Machine-learning estimates, not calculations

crystal & theory & remark & work of separation [J m-2] \\
\hline
Ti₅Te₄(100) grown on ScAl₃(111) & surrogate r²SCAN+rVV10 & - & 0.81 \\
LaCu₂(101̄0) grown on CoSn₂(101) & surrogate r²SCAN+rVV10 & - & 2.25 \\
TbMg(100) grown on Na(100) & surrogate r²SCAN+rVV10 & - & 0.9 \\
HgIn(011̄2) grown on hexagonal NbN(101̄0) & surrogate r²SCAN+rVV10 & - & 1.08 \\
Sn(100) grown on CoAl₂O₄(111) & surrogate r²SCAN+rVV10 & this method failed a lab check: work of separation & 1.01 \\
NbB₂(0001) grown on Mo(110) & surrogate r²SCAN+rVV10 & - & 5.47 \\
Co₂Si(100) grown on MoP(101̄0) & surrogate r²SCAN+rVV10 & - & 4.26 \\
Pnna BiNbO4(100) on R-3c CaCO3(10-11) & surrogate r²SCAN+rVV10 & - & 0.88 \\
Ni₃S₂(101̄1) grown on hexagonal BN(0001) & surrogate r²SCAN+rVV10 & this method failed a lab check: work of separation & 0.37 \\
I4/mmm NbGa3(001) on P21/m PbTi3O7(001) & surrogate r²SCAN+rVV10 & this method failed a lab check: work of separation & 1.51 \\
Nb₃Au(100) grown on Sb₂S₃(100) & surrogate r²SCAN+rVV10 & this method failed a lab check: work of separation & 2.8 \\
ZrGe(001) grown on PtIn₂(111) & surrogate r²SCAN+rVV10 & - & 1.66 \\